# Surrogate-model predictions for known or invented materials (not simulated directly)

We ran ML-r²SCAN on N5Sc5Si (space group P4/mmm) and found that its bulk modulus K is 199 GPa.

When RbCdCl3 (space group Pnma) is calculated with ML-r²SCAN+rVV10, the mh is 4 m0.

We ran ML-r²SCAN with HSE06 band edges on a fluorine dopant on an oxygen site (F_O) in CuOSbSe2Sr (space group P21/m) (remark: further charges may be stable) and found that its (1+/0) defect level above the top of the valence band is 1.2 eV.

When Au2VSb (space group C2/m) is calculated with ML-r²SCAN+rVV10, the ΔHf is -0.1 eV per atom.

When Cu3PtSi2 (space group P4mm) is calculated with ML-r²SCAN, the plasma energy is 5.8 eV.

We ran ML-r²SCAN on amorphous ZrO2 covered by Sn3Zn, with 7 interfacial O atoms per nm² (remark: a learned potential made the glass; this method failed a lab check) and found that its effective work function of the metal on the dielectric is 4.6 eV.

We ran ML-r²SCAN+rVV10 on La0.5Zr0.29Y0.13Si0.08O1.69 glass (remark: a learned potential made the glass) and found that its elastic modulus (E) is 96 GPa.

We ran ML-r²SCAN on GaN (10-10) contacted by RhPb2 and found that its interfacial energy σ is 1.6 J/m2.

When LiY2SbO6 (space group R3) is calculated with ML-HSE06, the electronic contribution to the dielectric constant is 3.5.

When the Pt (100) (Fm-3m)/Ag2SiO3 (001) (P212121) contact is calculated with ML-r²SCAN+rVV10 with HSE06 band edges (remark: this method failed a lab check), the ΦBn is 0.8 eV.

When HfSnTm (space group Pnma) is calculated with ML-r²SCAN, the bulk resistivity at room temperature is 80 uOhm cm.

When B in Ni at 600 K is calculated with ML-r²SCAN, the Gibbs free energy of grain boundary segregation is -1.6 eV.

When amorphous Fe56P30Ba14 is calculated with ML-r²SCAN (remark: a learned potential made the glass), the formation energy relative to the pure elements is -0.3 eV per atom.

When the Mo2GaC (0001) (P63/mmc)/Sc2Se3 (001) (Fddd) contact is calculated with ML-r²SCAN+rVV10 with HSE06 band edges (remark: this method failed a lab check), the ΦBn is 0.1 eV.

When Fm-3m PbF2(110) on Cmce P(010) is calculated with ML-r²SCAN+rVV10 with HSE06 band edges, the valence band lineup (PbF2 measured from P) is -2.6 eV.

We ran ML-r²SCAN+rVV10 on a (100)-oriented surface of Au3NiZr2 (space group Amm2) and found that its vacuum work function is 4.5 eV.

When As2SrZn2 (space group P-3m1) is calculated with ML-r²SCAN, the elastic shear modulus is 38 GPa.

We ran ML-HSE06 + SOC on Al0.875Ga0.125Sb/Al0.25Ga0.75As0.5Sb0.5 on InP0.875Sb0.125(001) (remark: this method failed a lab check) and found that its conduction band lineup (Al0.25Ga0.75As0.5Sb0.5 measured from Al0.875Ga0.125Sb) is -0.4 eV.

We ran ML-r²SCAN with HSE06's shift on amorphous Ge54Ag16Te30 (remark: a learned potential made the glass; this method failed a lab check) and found that its estimated Tauc gap is 0.3 eV.

We ran ML-r²SCAN on Ge (001) contacted by Pt2Te3 and found that its interfacial energy σ is 0.5 J/m2.

We ran ML-r²SCAN on a (102)-oriented surface of Pb5SeTe4 (space group I4/mmm) and found that its ionization energy is 4.7 eV.

We ran ML-r²SCAN+rVV10 with HSE06 band edges on Im-3m W(110) on F-43m InP(110) (remark: this method failed a lab check) and found that its ΦBn is 0.1 eV.

We ran ML-r²SCAN on Hf6N17Sc6Zr8 (space group R-3m) and found that its plasma energy is 3.6 eV.

When amorphous Ti76Ca24 oxynitride with 45% N is calculated with ML-r²SCAN with HSE06's shift (remark: a learned potential made the glass; this method failed a lab check), the estimated Tauc gap is 3.1 eV.

We ran ML-r²SCAN on B6CaW2 (space group Immm) and found that its plasma energy is 4.8 eV.

We ran ML-r²SCAN+rVV10 with HSE06 band edges on 1L-WS2 in contact with IrO2 (110) (remark: this method failed a lab check) and found that its ΦBn is 1.6 eV.

When CuSi3 (space group Cmmm) is calculated with ML-r²SCAN, the elastic shear modulus is 56 GPa.

When a neutral boron monovacancy (V_B) in B4DyMn (space group Pbam) (in the boron-rich limit) is calculated with ML-r²SCAN, the E_f is 2.4 eV.

When a (131)-oriented surface of S2SnZr3 (space group C2/m) is calculated with ML-r²SCAN, the vacuum work function is 3.7 eV.

When UHfN2 (space group R-3m) is calculated with ML-r²SCAN, the ΔHf is -1.7 eV per atom.

We ran ML-r²SCAN on Ca2Zn3Ti4Ge (space group P-4m2) and found that its plasma energy is 2.0 eV.

We ran ML-r²SCAN on a neutral calcium monovacancy (V_Ca) in AlCa2Rh (space group R3m) (in the calcium-rich limit) and found that its E_f is 1.9 eV.